Estimates, from a fitted model

Columns: ML-estimated forbidden gap [eV]; ML-estimated high-frequency dielectric constant; ML-estimated bulk modulus B [GPa]
Ba4Tl3Ge3Se9Cl11 2.66, 4.36, 23.1
CuNiC₄As₄ 1.72, 6.6, 30.7
AgInSO [Cc, No. 9] 1.83, 6.3, 59
MgSc2S3.92Se0.08 2.92, 5.5, 79
Cs₂SnBr₀.₉₃Cl₅.₀₇ 4.15, 2.81, 10.7
Ba₂ZnSi₂Se₀.₄₂S₆.₅₈ 3.77, 4.49, 43.3
H9W6INBrO [P21/c] 1.92, 5.2, 42.1
CdZn₅Sc₂Li₂S₁₀ 2.99, 5.1, 61